Compound, Symmetry, Method, Shear modulus [GPa]
CrMo2Si2N2, "P-6m2, #187", ML-r2SCAN, 133
Hf16Zr8Ge7RuO64, P-42m, ML-r2SCAN, 89
DyNi4Mg, "Cmmm, #65", ML-r2SCAN, 62
BaSr4Ca4, "I4/mmm, #139", ML-r2SCAN, 7